ML estimates for possibly hypothetical materials (not simulated directly):

ML-r2SCAN+rVV10 with HSE06 band edges predicts that a C49 HfGe₂ (010)/orthorhombic Ca₃SiO (100) Schottky contact (remark: this method failed a lab check) has an electron barrier of 0.81 eV.
ML-HSE06 gives NiC2N4H2 (Pnnm) an estimated band gap of 3.99 eV.
ML-r2SCAN+rVV10 gives CsInCu2Po2WSe4 (Pc) a shear modulus of 9.2 GPa.
ML-r2SCAN and r2SCAN+rVV10 predicts that Y₆AlGaAg₂Te₄S₉ (P2₁/c) has an electronic permittivity of 7.46.